| Formula | Space group | Functional | Surface energy [J/m²] |
|---|---|---|---|
| (311) PdIn2 surface | #64 | ML-r2SCAN | 0.9 |
| (001) ZnFe2Ga surface | #129 | ML-r2SCAN | 1.1 |
| (20-1) Ca3Ge2N2 surface | #11 | ML-r2SCAN | 0.9 |
| (100) MnNi2Sc3 surface | #123 | ML-r2SCAN | 1.8 |